Estimates for ideal, clean interfaces

Compound & Method & Work of interfacial separation [J m-2] \\
\hline
W(100) [Im-3m] on top of LaZn(110) [Pm-3m] & estimated r2SCAN+rVV10 & 3.8 \\
BaSnF6(01-12) [R-3] on top of LiCl(100) [Fm-3m] & estimated r2SCAN+rVV10 & 0.5 \\